Calculated results with some random noise added

Calculations on Hf substituting for Al next to a Zr atom occupying an Al site in wurtzite AlN with approximate HSE06 yield an association energy for Hf_Al(+1) + Zr_Al(0) → Hf_Al–Zr_Al(+1) of 0.63 eV. Calculations on C occupying one Si site and F occupying one O site on neighbouring sites in α-quartz SiO2 with approximate HSE06 yield a pair binding energy at total charge +1 of 1.94 eV. With approximate HSE06, we obtain for the Ge_In-W_In complex in bixbyite In2O3 a pair binding energy (Ge_In(+1) + W_In(+3) + 2 e⁻ → Ge_In–W_In(+2)) of 0.13 eV. Calculations on F substituting for O in the first coordination shell of the V_Zr defect in baddeleyite (ZrO2) with approximate HSE06 (remark: the host may rearrange around F_O–v_Zr(0); F_O–v_Zr can rearrange into a lower defect; the host may rearrange around v_Zr(-1); v_Zr can rearrange into a lower defect) yield a binding energy (positive if they attract) (F_O(+1) + v_Zr(-1) → F_O–v_Zr(0)) of 0.83 eV. With approximate HSE06, we obtain for the first-neighbour pair formed by a single Mg atom replacing Al and substitutional Y on the Al site in alpha-Al2O3 a binding energy (positive if they attract) (Mg_Al(0) + Y_Al(+1) → Mg_Al–Y_Al(+1)) of 0.26 eV. With approximate HSE06, we obtain for a nearest-neighbor pair of an extra, interstitial Li atom and N at an O site in monoclinic HfO2 a fixed-charge binding energy for N_O(+2) + Li_i(+1) → N_O–Li_i(+3) of -0.17 eV. With approximate HSE06, we obtain for the N_As substitutional defect adjacent to the Li_i defect in zinc-blende GaAs (remark: the host may rearrange around N_As–Li_i(-1)) a binding energy (positive if they attract) (N_As(0) + Li_i(+1) + 2 e⁻ → N_As–Li_i(-1)) of 0.04 eV. Calculations on the Al_Zn-S_O complex in wurtzite ZnO with approximate HSE06 yield a neutral-state association energy of -0.56 eV. With approximate HSE06, we obtain for N on the O site beside a F_O substitution in HfSiO4 (space group I41/amd) a neutral binding energy of 4.02 eV. With approximate HSE06, we obtain for Si on Ga's site next to Si on Ga's site in β-Ga2O3 a complex binding energy with E_F at mid-gap of -0.48 eV. With approximate HSE06, we obtain for N substituting for O as a nearest neighbour of the V_O defect in cubic Y2O3 an energy lowering upon pairing, N_O(+2) + v_O(+2) → N_O–v_O(+4) of -0.77 eV. Calculations on B on Si's site next to interstitial O in 4H-SiC with approximate HSE06 (remark: B_Si–O_i can rearrange into a lower defect) yield a binding energy (positive if they attract) (B_Si(-1) + O_i(+1) → B_Si–O_i(0)) of 1.62 eV.